These calculated values have been blurred a little, so none is exact

InGaZnO4 (P2/m), Al on Zn's site next to a vacancy of In, an ordered alloy by approximate HSE06 (remark: Al_Zn–v_In can rearrange into a lower defect) → binding energy (positive if they attract) (Al_Zn(+1) + v_In(-2) → Al_Zn–v_In(-1)) 0.93 eV